Estimates for ideal, clean interfaces

formula; functional; remark; work of separation [J/m²]
β-WP₂(010)/MAX-phase Zr₂InN(101̄0) interface; estimated r²SCAN+rVV10; -; 2.44
MAX-phase V₂GaC(0001)/cubic ScAl₃(110) interface; estimated r²SCAN+rVV10; -; 3.77
C2/c CaAl4O7(100) on P-4m2 Si3Ge(210) [diamond structure (310)]; estimated r²SCAN+rVV10; -; 1.53
Fm-3m Na2Se(110) on R-3m BaSiF6(10-10); estimated r²SCAN+rVV10; -; 0.49
tetragonal Ta₃B₂(111)/hexagonal LiPd(101̄0) interface; estimated r²SCAN+rVV10; -; 3.61
β-W(100)/cubic BaTe(100) interface; estimated r²SCAN+rVV10; this method failed a lab check: work of separation; 1.67
cubic LaSn₃(110)/rhombohedral Ga₃PO₇(112̄0) interface; estimated r²SCAN+rVV10; this method failed a lab check: work of separation; 2.33
fcc Au(111)/hexagonal Pd₂Si(112̄1) interface; estimated r²SCAN+rVV10; -; 2.4
α2-Ti₃Al(202̄1)/cubic CuI(110) interface; estimated r²SCAN+rVV10; this method failed a lab check: work of separation; 1.75
perovskite GdScO₃(001)/rhombohedral RbYS₂(101̄4) interface; estimated r²SCAN+rVV10; -; 0.83
Pnma BaBr2(101) on P-3m1 Pr2O2S(01-11); estimated r²SCAN+rVV10; -; 0.45
cubic AuZn(110)/cubic HfRu(100) interface; estimated r²SCAN+rVV10; -; 3.45
X₁-La₂SiO₅(100)/monoclinic Nb₂O₅(111) interface; estimated r²SCAN+rVV10; -; 1.51
CsCl-type HoHg(100)/α-Cr₂O₃(011̄2) interface; estimated r²SCAN+rVV10; this method failed a lab check: work of separation; 3.2
Pm-3m PrMg(100) on P21/c Ca3WO6(10-1); estimated r²SCAN+rVV10; this method failed a lab check: work of separation; 1.83
Pm-3m ScAl3(100) on Cmcm TaB(010); estimated r²SCAN+rVV10; -; 3.9
pyrite-type PdSb₂(111)/cubic PtSn₂(111) interface; estimated r²SCAN+rVV10; -; 2.01
P4/mmm CuAu(001) on R-3m NaInSe2(01-12); estimated r²SCAN+rVV10; this method failed a lab check: work of separation; 1.24
Cmcm ZrGe2(010) on P63/mcm Hf5Si3(10-10); estimated r²SCAN+rVV10; -; 4.21
cubic LiZn(100)/cubic TiRu(100) interface; estimated r²SCAN+rVV10; -; 3.82
Pm-3n V3Sb(100) on Fm-3m Ar(111); estimated r²SCAN+rVV10; this method failed a lab check: work of separation; 0.16
tetragonal Pt₃Ge(112)/cubic YIr₂(110) interface; estimated r²SCAN+rVV10; -; 4.5
tetragonal ZnF₂(101)/trigonal BaMg₂Bi₂(0001) interface; estimated r²SCAN+rVV10; -; 0.96
D88 Ti₅Si₃(101̄1)/cubic YB₁₂(110) interface; estimated r²SCAN+rVV10; -; 4.53
tetragonal Nb₅Si₃(101)/orthorhombic Fe₃Al₂Si₄(010) interface; estimated r²SCAN+rVV10; -; 3.65
cubic GaSb(111)A/cubic PbSe(111) interface; estimated r²SCAN+rVV10; -; 0.59
cubic Fe(100)/tetragonal CuInSe₂(101) interface; estimated r²SCAN+rVV10; this method failed a lab check: work of separation; 1.84
Pmmn TaNi3(010) on P-3m1 CaCd2As2(0001); estimated r²SCAN+rVV10; this method failed a lab check: work of separation; 2.41
tetragonal Ir₃Si(001)/hexagonal Ho(101̄0) interface; estimated r²SCAN+rVV10; -; 4.85
cubic LaSn₃(110)/orthorhombic FeAl₆(111) interface; estimated r²SCAN+rVV10; -; 1.57
Pm-3m HfRu(111) on Pnnm NiSb2(010); estimated r²SCAN+rVV10; -; 3.22
cubic CsAu(110)/trigonal Mg₃Nb₆O₁₁(112̄0) interface; estimated r²SCAN+rVV10; -; 1.36